Estimates, from a fitted model

For each compound: ML-estimated electronic permittivity; ML-estimated band gap [eV]; ML-estimated static permittivity
Ta2CoAs0.075N0.025O5.85, 5.0 3.09 33.5
ZnP2O4, 3.07 5.31 7.0
CrHo3O13Sc3Tl2, 4.44 2.58 19.0
Pb0.35Sn0.65Te, 42.8 0.09 387
Lu0.92Cr0.08HO, 4.47 2.46 13.5
CdTa2O6, 4.78 3.92 35.7
NiO9Pb3Ta2, 5.8 2.99 71
Al2O7Sc2Sr, 3.66 5.54 15.5
CoI3 (P63/mcm), 6.3 1.80 6.4
Gd2MgO4, 4.07 5.67 20.0
Ce3Fe0.1Ga1.52In0.08S7, 5.8 2.14 14.6
In2TeSe0.97S0.03, 9.6 0.81 13.8
CrGe2, 30.7 0.36 55
Bi2Se2.82S0.18 (R-3m), 21.3 0.41 96
Br2O4Sr, 3.38 3.19 8.1